The numbers that follow are not calculations or measurements: all are machine-learned estimates of what the specified method would give. Some random noise has been added.

The pair binding energy (neutral charge states, negative if unbound) for the first-neighbour pair formed by a single Br atom replacing Si and Br occupying one Si site in silicon, according to ML-predicted HSE06, is 2.65 eV.
For reference, the ML-predicted HSE06 incremental binding energy (separate cluster and interstitial minus the combined complex, all neutral) for a single B interstitial attached to a cluster of four In substituted next to a vacancy in silicon is 1.5 eV.
Estimated pairing energy (isolated neutral defects minus neutral pair, positive if bound) for N at an interstitial site and the Ta interstitial side by side in germanium (ML-predicted HSE06): about 2.7 eV.
The table lists the ML-predicted HSE06 trapping energy (energy released when the neutral cluster binds one more neutral interstitial) for the defect in Si (Fd-3m) made by adding interstitial Zn to a single Se4V defect as 0.8 eV.
The entry for silicon containing interstitial Nb attached to a vacancy with three Ge on neighbouring lattice sites (remark: all defects neutral) records the ML-predicted HSE06 interstitial trapping energy as 2.89 eV.
Within ML-predicted HSE06, the pair binding energy (neutral charge states, negative if unbound) for an interstitial vanadium atom immediately neighbouring the Sr_Si substitutional defect in SiGe, ordered as zinc blende (the real alloy is random) comes to 2.42 eV.
Result for germanium with an interstitial Au atom sitting right next to As at a site normally held by Ge, ML-predicted HSE06 level, pair stabilization energy (energy saved by combining two neutral defects into a neutral complex): 0.71 eV.
This section concerns the defect in silicon made by adding an interstitial W atom to the vacancy-centred BiV cluster (remark: all defects neutral), whose interstitial-to-cluster binding energy in ML-predicted HSE06 is about 2.7 eV.
Property: trapping energy (energy released when the neutral cluster binds one more neutral interstitial); system: an interstitial Cu atom held at a vacancy decorated with one S on adjacent substitutional sites in Si (Fd-3m); ML-predicted HSE06 value: 3.7 eV.
Our ML-predicted HSE06 estimate of the trap binding energy (last interstitial only, all species neutral, positive if trapped) for the Sc_i defect added to a vacancy whose nearest neighbours include four Ge in Si is 3.13 eV.
ML-predicted HSE06 binding energy for the first-neighbour pair formed by a single Ga atom replacing Ge and an interstitial O atom in Ge (Fd-3m) (remark: all defects neutral): 0.0 eV.
With exchange and correlation described by ML-predicted HSE06, the defect-defect binding energy for Cd at a site normally held by Si as a nearest neighbour of Fe substituting for Ge in SiGe, ordered as zinc blende (the real alloy is random) (remark: all defects neutral) is 0.3 eV.
Using ML-predicted HSE06, we find that the pair binding energy (neutral charge states, negative if unbound) for the first-neighbour pair formed by a single Hf atom replacing Si and interstitial N in silicon is 2.4 eV.
Applied to a defect pair in SiGe (F-43m) with Cu at a site normally held by Ge next to Al substituting for Si, ML-predicted HSE06 gives the pair binding energy (neutral charge states, negative if unbound) as 0.47 eV.
Here the incremental binding energy (separate cluster and interstitial minus the combined complex, all neutral) for the F_i defect added to a vacant site bordered by three As in substitutional positions in Si (Fd-3m) is given by ML-predicted HSE06 as about 2.1 eV.
Entry for SiGe, ordered as zinc blende (the real alloy is random) containing a single In atom replacing Ge and the Cu_Ge substitutional defect as nearest neighbours (remark: all defects neutral): ML-predicted HSE06 pair binding energy = 0.29 eV.
